Output of a DFT surrogate for possibly hypothetical materials (not first-principles results).

ML-HSE06+SOC run on In0.3125Al0.5Ga0.1875N/AlGaN (Al fraction 0.5) heterojunction on a (0001) GaN substrate (remark: this method failed a lab check) finished: conduction band offset Ec(Al0.5Ga0.5N) − Ec(In0.3125Al0.5Ga0.1875N) = 0.97 eV
ML-RPBE run on Re3Y3Te3N(110) slab in I4mm, no. 107 finished: Ead of Cl using RPBE = -2.05 eV
ML-DFT-r2SCAN run on Ag2Au9Sn in P4/mmm finished: ΔHf = -0.02 eV atom⁻¹
ML-r²SCAN+rVV10 run on Bi3GaTlTe2S2 in P-3m1, no. 164 (remark: without LO-TO splitting) finished: highest optical phonon frequency at Γ = 284 cm⁻¹
ML-r²SCAN+rVV10 run on monolayer Sb2Te3 on AuIn2(111) finished: work of adhesion W_adh for rigid separation = 0.51 J m⁻²
ML-r²SCAN+rVV10 run on VH2(111) grown on Bi3Se4(0001) (remark: this method failed a lab check) finished: work of separation per unit area = 0.64 J m⁻²
ML-HSE06+SOC run on AlGaAs (Al fraction 0.25)/InAsP (P fraction 0.0625) heterojunction on a (110) Ge substrate (remark: this method failed a lab check) finished: conduction band offset Ec(InAs0.9375P0.0625) − Ec(Al0.25Ga0.75As) = -0.72 eV
ML-r²SCAN+U run on Mn2Ni4H7O5 in P3m1 finished: hole eff. mass = 5.8 m_0
ML-DFT-r2SCAN run on ordered Cs0.75Li0.25Ga(101) slab in Pnma, no. 62 finished: ionization potential (IP) = 1.82 eV
ML-DFT-HSE06 run on vacancy-ordered double perovskite PdK2Br6(110) slab, from the bulk band edges finished: ionization potential (IP) = 7.37 eV
ML-DFT-r2SCAN run on Mg-doped Cu at 600 K finished: Gibbs free energy of grain boundary segregation = -0.46 eV
ML-r²SCAN+rVV10 with HSE06 band edges run on NiGe(001) contact to LaCuO2(01-12) (remark: this method failed a lab check) finished: Schottky barrier height for electrons = 1.41 eV
ML-r²SCAN+rVV10 with HSE06 band edges run on monolayer MoSi2N4 on Ag(110) (remark: this method failed a lab check) finished: Schottky barrier height for electrons = 0.03 eV
ML-DFT-r2SCAN run on ScFeNi6Bi2Sb in P42/mnm finished: ΔHf = -0.15 eV atom⁻¹
ML-DFT-r2SCAN run on ordered CsRbZr0.125Ti0.875S3 in C2, no. 5, temperature: 300 finished: isotopically pure average lattice thermal conductivity at 300 K (r2SCAN, BTE) = 0.291 W m-1 K-1
ML-r²SCAN and HSE06 run on double perovskite NbErSr2O6 finished: static εr = 30.5